# Machine-learning estimates for materials that may not exist (not first-principles results)

When a-Hf0.9Pb0.1O1.9 is calculated with ML-r2SCAN+rVV10 (remark: a learned potential made the glass), the formation energy is -3.56 eV/atom.